RhMnRbCl₆ (P312)
functional: ML-r²SCAN+U+rVV10
effective mass (holes): 12.4 m0

CuVO4 (C2/c)
functional: ML-DFT (r2SCAN)
me*: 3.0 m0

Sc₁₄PSe₄S₆ (R3̄m)
functional: ML-DFT (r2SCAN)
predicted energy gap: 0.00 eV

α-GaGeTe (0001) on a tetragonal BaHfN₂ (001) substrate
functional: ML-r²SCAN+rVV10 with HSE06 band edges
hole barrier from GaGeTe into BaHfN₂: -0.35 eV

NbRh on 3C-SiC(001)
functional: ML-DFT (r2SCAN)
interfacial energy per unit area (γ_int): 1.34 J m⁻²

InRuSc₂C (P4/mmm)
functional: ML-DFT (r2SCAN)
heat of formation: -0.56 eV/atom

LaTiZnOsPt5 (P3m1)
functional: ML-DFT (r2SCAN)
ħω_p: 3.23 eV

MAX-phase Ti₂GaN (101̄0)/fcc Au (111) interface
functional: ML-r²SCAN+rVV10
remark: this method failed a lab check
work of separation: 2.09 J m⁻²